Learned estimates of DFT results for real and hypothetical materials (not first-principles results):

When orthorhombic LiAl2TeNO (space group Cmc2_1) is calculated with ML-r²SCANh, the ε(0) is 8.1.
We ran ML-r²SCANh on orthorhombic BaRh2O4 (space group Pna2_1) and found that its ε(0) is 13.3.
We ran ML-HSEsol on monoclinic LiInGe2Se6 (space group Cc) and found that its ε(0) is 8.8.
When rhombohedral Ta2NaO6 (space group R3) is calculated with ML-r²SCAN, with HSE06's ε∞, the ε(0) is 41.6.
When orthorhombic Mn2GeMoC2O12 (space group Imm2) is calculated with ML-r²SCAN+D4, the ε(0) is 9.9.
When monoclinic Ca3Nb6O11 (space group P2_1) is calculated with ML-PBE0, the ε(0) is 14.3.
We ran ML-r²SCAN+U, with HSE06's ε∞ on monoclinic VO(OH) (space group P2_1/c) and found that its ε(0) is 10.6.
We ran ML-r²SCAN on Fr2PoO3 (space group P-3) and found that its ε(0) is 8.5.
We ran ML-r²SCAN+U and HSE06 on cubic CrMoF6 (space group I-43d) and found that its ε(0) is 4.97.
We ran ML-r²SCAN on tetragonal ZnGe3C2N4 (space group P4_2/m) and found that its ε(0) is 7.0.
We ran ML-PBE0 on tetragonal Cs2MgHfO4 (space group I-4) and found that its ε(0) is 9.7.
We ran ML-HSEsol on rhombohedral InSbSe3 (space group R3m) and found that its ε(0) is 60.9.